Rb2Ca3Te4 (Pm)
functional: ML-r²SCAN+rVV10
static dielectric constant κ: 8.8

YInSe3 (Ama2)
functional: ML-r²SCAN and r²SCAN+rVV10
static dielectric constant κ: 10.8

TcSi23O48 (C2)
functional: ML-r2SCAN meta-GGA
static dielectric constant κ: 5.00

Li2CeO3 (Cmmm)
functional: ML-PBE0
static dielectric constant κ: 23.8

Ag2AlBSe4 (I-4)
functional: ML-r2SCAN meta-GGA
static dielectric constant κ: 9.3

Ba2La(GeO3)3Cl (P21/m)
functional: ML-r2SCAN meta-GGA
static dielectric constant κ: 11.4

AgCO2 (P21/c)
functional: ML-r2SCAN meta-GGA
static dielectric constant κ: 7.8

Ti2ON2 (P1)
functional: ML-r2SCAN meta-GGA
static dielectric constant κ: 49.7

Ba4LaTaO8 (Cmmm)
functional: ML-r²SCAN and HSE06
static dielectric constant κ: 34.4

Tl2Ga6CuAs3S6 (P-1)
functional: ML-r²SCAN and r²SCAN+rVV10
static dielectric constant κ: 17.1

GeOS (R3m)
functional: ML-r²SCAN and r²SCAN+rVV10
static dielectric constant κ: 7.8

SrSnTcO5 (C2/c)
functional: ML-r²SCANh
static dielectric constant κ: 15.6

BaAl2GeS6 (P1)
functional: ML-r²SCANh
static dielectric constant κ: 12.0

Zn3Ti4Te3O20 (P2/c)
functional: ML-r²SCANh
static dielectric constant κ: 20.5

FeRhO2(SO4) (P21/c)
functional: ML-r²SCAN+U and HSE06
static dielectric constant κ: 10.9

HgZn4Se5 (I-4m2)
functional: ML-r2SCAN meta-GGA
static dielectric constant κ: 12.0

YGa4BiO9 (P21)
functional: ML-r²SCANh
static dielectric constant κ: 15.1

Na2Mg2US6 (R3)
functional: ML-r2SCAN meta-GGA
static dielectric constant κ: 13.6

PbZnP2O7 (P21/c)
functional: ML-r2SCAN meta-GGA
static dielectric constant κ: 14.3

Na2SnCI3Br3 (R3)
functional: ML-r²SCAN+rVV10
static dielectric constant κ: 10.9

SrCa2V2O8 (Imm2)
functional: ML-r2SCAN meta-GGA
static dielectric constant κ: 13.3

K3ScSb2O6 (P-3m1)
functional: ML-r²SCAN+U, with HSE06's ε∞
static dielectric constant κ: 9.7

MgAu2(WO4)4 (Fdd2)
functional: ML-r2SCAN meta-GGA
static dielectric constant κ: 13.4

LiB3O5 (P21)
functional: ML-r2SCAN meta-GGA
static dielectric constant κ: 6.07